InGaAs₂(100) [zincblende (110)] grown on TbNiSb(100); ML-r²SCAN+rVV10 (remark: this method failed a lab check); ideal work of separation (W_sep) 1.47 J/m2
Os(0001)/Li₃PO₄(010) stack; ML-r²SCAN+rVV10 with HSE06 band edges; Schottky barrier Φ_n 4.33 eV